Predictions of a model fitted to DFT for possibly hypothetical materials (not first-principles results):

| crystal | theory | remark | mean coordination number |
|---|---|---|---|
| amorphous Fe73La20Si7 | ML-r²SCAN | a learned potential made the glass | 11.8 |
| amorphous Sb44Te36Se20 | ML-r2SCAN+rVV10 | a learned potential made the glass | 2.6 |